Estimates for ideal, clean interfaces

PdSi(101) (Pnma) deposited on ZrNi₃(101̄0) (P6₃/mmc)
functional: ML-r2SCAN+rVV10
work of separation: 3.75 J/m²

Pnma PtSi(101) on P-4m2 CdZnTe2(100) [zincblende (110)]
functional: ML-r2SCAN+rVV10
remark: this method failed a lab check: work of separation
work of separation: 1.11 J/m²

Pt₃Sn(111)/Ta-terminated tungsten carbide-type TaN(101̄1) stack
functional: ML-r2SCAN+rVV10
remark: this method has passed no lab check, and failed one on pairs that react
work of separation: 4.35 J/m²

R-3m MoB2(01-12) on Fm-3m Pt(110)
functional: ML-r2SCAN+rVV10
work of separation: 4.34 J/m²